Machine-learning estimates, not calculations

[ML-estimated r2SCAN+rVV10] K(110) coating on MgWO₄(1̄11) (remark: this method failed a lab check: a work of adhesion's change between two substrates): work of separation = 0.7 J/m^2
[ML-estimated r2SCAN+rVV10] hexagonal Zr₂InN(0001) with a tetragonal Ni₃P(101) overlayer: work of separation = 4.7 J/m^2
[ML-estimated r2SCAN+rVV10] tetragonal MoSi₂(001) with a hexagonal V₂AlC(0001) overlayer: work of separation = 4.8 J/m^2
[ML-estimated r2SCAN+rVV10] rhombohedral Pt₃Te₄(0001) with a hexagonal TiB₂(0001) overlayer: work of separation = 2.8 J/m^2
[ML-estimated r2SCAN+rVV10] Fm-3m Rh(100) on I4/mmm Pt2Si(112): work of separation = 4.1 J/m^2
[ML-estimated r2SCAN+rVV10] TiN(001) on WSi2(110) (molybdenum disilicide structure) (remark: this method has passed no lab check, and failed one on pairs that react): work of separation = 2 J/m^2
[ML-estimated r2SCAN+rVV10] orthorhombic Ca₂Ge(100) with a cubic FeNi₃(111) overlayer (remark: this method failed a lab check: work of separation): work of separation = 1.6 J/m^2
[ML-estimated r2SCAN+rVV10] TiAl(101) coating on zinc blende-structured BN(110) (remark: this method failed its lab check): work of separation = 2.3 J/m^2
[ML-estimated r2SCAN+rVV10] monoclinic Ga₂Se₃(010) with a cubic LaRu₂(110) overlayer (remark: this method failed a lab check: work of separation): work of separation = 2.2 J/m^2
[ML-estimated r2SCAN+rVV10] monoclinic BaBiO₃(111) with a tetragonal CdZnTe₂(112) [zincblende (110)] overlayer: work of separation = 0.7 J/m^2
[ML-estimated r2SCAN+rVV10] hexagonal Ti₂AlN(0001) with a tetragonal CoSn₂(101) overlayer: work of separation = 3.7 J/m^2
[ML-estimated r2SCAN+rVV10] Mg(0001) on LiCl(110) (rock salt structure) (remark: this method failed a lab check: a work of adhesion's change between two substrates): work of separation = 0.3 J/m^2
[ML-estimated r2SCAN+rVV10] tetragonal PdS(101) with a cubic Mg₂Si(110) overlayer: work of separation = 1.9 J/m^2
[ML-estimated r2SCAN+rVV10] orthorhombic NiSi(001) with a hexagonal Mo₂GaC(101̄2) overlayer: work of separation = 3 J/m^2
[ML-estimated r2SCAN+rVV10] P42/mnm MoO2(101) on Fm-3m CaF2(111) (remark: this method failed a lab check: work of separation): work of separation = 1.1 J/m^2
[ML-estimated r2SCAN+rVV10] cubic BP(111)B with an orthorhombic TiSi(001) overlayer (remark: this method failed a lab check: work of separation): work of separation = 2.2 J/m^2
[ML-estimated r2SCAN+rVV10] triclinic In₄Sn₃O₁₂(001) with a cubic TaRuSb(110) overlayer: work of separation = 2.4 J/m^2
[ML-estimated r2SCAN+rVV10] orthorhombic YGe₃(010) with a tetragonal Y₂BiO₂(103) overlayer: work of separation = 1.6 J/m^2
[ML-estimated r2SCAN+rVV10] cubic CdS(110) with a cubic ZrRu(100) overlayer (remark: this method failed a lab check: work of separation): work of separation = 2.5 J/m^2
[ML-estimated r2SCAN+rVV10] rhombohedral BaGeF₆(011̄2) with a hexagonal WSe₂(0001) overlayer: work of separation = 0.2 J/m^2
[ML-estimated r2SCAN+rVV10] cubic BaNbO₃(110) with a cubic Cu(110) overlayer: work of separation = 1.3 J/m^2
[ML-estimated r2SCAN+rVV10] hexagonal SrPd₅(0001) with a cubic YbHg(110) overlayer: work of separation = 3.3 J/m^2
[ML-estimated r2SCAN+rVV10] cubic CaF₂(110) with a hexagonal Ti₂AlC(0001) overlayer (remark: this method failed a lab check: work of separation): work of separation = 0.9 J/m^2
[ML-estimated r2SCAN+rVV10] P213 PtAl(111) on Fm-3m Rb2Te(111) (remark: this method failed a lab check: work of separation): work of separation = 0.7 J/m^2
[ML-estimated r2SCAN+rVV10] hexagonal Cr₂AlC(0001) with a cubic LaPb₃(100) overlayer: work of separation = 2.9 J/m^2
[ML-estimated r2SCAN+rVV10] cubic ScRh₃(100) with a tetragonal MnPt(101) overlayer: work of separation = 4.2 J/m^2
[ML-estimated r2SCAN+rVV10] Pm-3m TmIn3(110) on Fm-3m NaI(110) (remark: this method failed a lab check: work of separation): work of separation = 0.8 J/m^2
[ML-estimated r2SCAN+rVV10] P63/mmc Co(10-11) on Fm-3m GeTe(100) (remark: this method failed a lab check: work of separation): work of separation = 2.2 J/m^2
[ML-estimated r2SCAN+rVV10] cubic CsH(100) with a hexagonal YB₂(101̄1) overlayer (remark: this method failed a lab check: work of separation): work of separation = 0.8 J/m^2
[ML-estimated r2SCAN+rVV10] cubic HfW₂(100) with a cubic TmAu(100) overlayer: work of separation = 3.9 J/m^2
[ML-estimated r2SCAN+rVV10] cubic NiAl(110) with a cubic Nb₃Ge(110) overlayer: work of separation = 3.8 J/m^2
[ML-estimated r2SCAN+rVV10] monoclinic ZrS₃(001) with a cubic YNiSb(110) overlayer: work of separation = 1.2 J/m^2